# Estimates from a network trained on simulations for known or invented materials (not first-principles results)

triclinic ZnGaAlO₃Se (space group P1) / ML-r2SCAN and r2SCAN+rVV10 / highest polar longitudinal frequency: 832 cm-1